Estimated by a model fitted to DFT

Pnnm Pd2B(110)/Pm-3m VTc(110) interface by estimated r2SCAN+rVV10 -> interface separation energy 3.69 J/m2
P2_1/m ZrTe3(001)/P4_132 Ta3Al2C(110) interface by estimated r2SCAN+rVV10 -> interface separation energy 1.66 J/m2
Pm-3m PrB6(111) on Cmcm Zr3AlN(001) by estimated r2SCAN+rVV10 -> interface separation energy 2.51 J/m2
P6/mmm ZrB2(11-20) on Pm-3m HoHg(100) by estimated r2SCAN+rVV10 -> interface separation energy 3.41 J/m2
Cmcm Nb2B3(010)/Fd-3m Ge(100) interface by estimated r2SCAN+rVV10 (remark: this method failed a lab check: work of separation) -> interface separation energy 2.89 J/m2
Fm-3m ErAs(100)/Fm-3m Ba2MgWO6(100) interface by estimated r2SCAN+rVV10 (remark: this method failed a lab check: work of separation) -> interface separation energy 1.81 J/m2
P6_3/mmc Zn(0001)/I-42d AgGaSe2(110) interface by estimated r2SCAN+rVV10 (remark: this method failed a lab check: work of separation) -> interface separation energy 0.59 J/m2
Fm-3m Co2MnGa(100)/R-3m SmSI(0001) interface by estimated r2SCAN+rVV10 (remark: this method failed a lab check: work of separation) -> interface separation energy 0.64 J/m2